Estimates, from a fitted model

Columns: ML-estimated Debye temperature Θ_D [kelvin]; ML-estimated total thermal conductivity [W/(m K)]; ML-estimated bulk modulus [gigapascals]; ML-estimated volume per atom [Å³ per atom]; ML-estimated shear modulus [GPa]
AsDyFeO 307 3.68 100 15.8 50
tetragonal CsMnN [P4/nmm, tetragonal] 200 3.53 29 22 18
Cr6LuSi6 616 5.2 150 13.2 120
AgH0.2I0.8 106 0.300 23 27 6.6
CaIr6 341 45.9 250 15.8 150
hexagonal B2Sm3Y [P6/mmm, hexagonal] 242 11.0 60 23 32
Mn2.66Rh5B1.3P0.7 [P4/mbm] 349 11.5 210 12.5 90
BaCu3Ru4O12 [Im-3] 475 5.4 220 10.7 76
BaRhSi3 349 18.2 90 19.3 50
ZrNbTa 195 16.7 140 19.9 32
LiInGe 308 5.2 52 21 35
AgIr2Te3.5S0.5 [P-3m1] 157 4.06 79 23 24
FeMnO8Pt2 445 12.0 220 10.5 90
Al2NPd2Y 365 15.9 150 15.1 73
SrAl0.96Ga0.04Ge 254 11.9 49 25 34
Cd0.82Mn0.18Se 180 2.79 51 27 15
Lu0.7Sc0.3MnSi 365 3.47 110 17.1 68
tetragonal Pd4.95Pt0.05CdAs [P4/mmm, tetragonal] 267 45.1 140 15.8 50
LaNi4Si 357 18.2 130 14.6 55
orthorhombic BaNd2O6V [Pnma, orthorhombic] 371 1.54 110 14.6 53
H2Ni 589 40.3 140 5.8 60
CaCr6EuIn2P8 381 3.18 90 16.9 59
YAlNi2 344 24.2 100 16.4 47
Ag4GaYb 205 27.9 80 18.9 28